# Values estimated by a neural network for materials that may not exist

crystal	space group	system	method	remark	result
ScBiBa2O6	#225	-	ML-r2SCAN meta-GGA	-	predicted VBM–CBM gap 2.5 eV
HfBa2O4	#139	Ba vacancy hopping, ion charge: 2, path: the easiest	ML-r2SCAN on a learned potential's paths	-	migration energy barrier 1.7 eV
HfNi2Rh2IrPd4	P4mm	-	ML-DFT (PBEsol)	-	bulk modulus B 231 GPa
Lu2KO2N (01-12) surface	#164	-	ML-r2SCAN+rVV10	-	ionisation energy 3.2 eV
Ga0.5Al0.5P/AlP0.75As0.25 heterojunction grown on GaP(001)	-	-	ML-HSE06+SOC	this method failed a lab check	valence band lineup (first layer measured from the second layer) 0.1 eV
GaEr3S6	#58	Er diffusing interstitially, ion charge: 1, path: the easiest	ML-HSE06 on a learned potential's paths	-	migration energy barrier 1.6 eV
BaTiO3/La0.5Bi0.5Al0.25In0.75O3 on Ba0.5Ca0.5TiO3(001)	-	-	an ML model of a dielectric-dependent hybrid+SOC	this method failed a lab check	valence band lineup (first layer measured from the second layer) -0.6 eV
LaRuIr	P4/nmm	-	ML-r2SCAN+rVV10	-	bulk modulus B 116 GPa
CaLaAl3O7	P-1	-	an ML model of a calculation of effective masses (r2SCAN on HSE06's structure, without spin-orbit coupling)	-	⟨mh*⟩ 6 mₑ
Cmcm TaB(010) on P-3m1 CaZn2As2(0001)	-	-	ML-r2SCAN+rVV10	this method failed a lab check	ideal work of separation (W_sep) 3.0 J m-2
BiLiKCl5	#15	-	ML-r2SCAN+rVV10	without LO-TO splitting	highest optical phonon frequency at Γ 358 cm⁻¹
MgV4O8	Cm	-	ML-r2SCAN+U and HSE06	-	static k value 17
a-Se0.32In0.26Ti0.22Te0.2	-	-	ML-r2SCAN+rVV10	a learned potential made the glass	elastic modulus 36 GPa
In0.75Ga0.25As0.8125Sb0.1875/Mg0.6875Zn0.3125S heterojunction grown on GaAs(001)	-	-	ML-HSE06+SOC	this method failed a lab check	valence band lineup (first layer measured from the second layer) 2.5 eV
4H-SiC (000-1) covered by La3S4	-	-	ML-r2SCAN with HSE06 band edges	this method failed a lab check	Schottky barrier to the conduction band 2.3 eV
Bi2La3Se	#71	-	ML-HSE06 hybrid DFT	-	predicted VBM–CBM gap 0.0 eV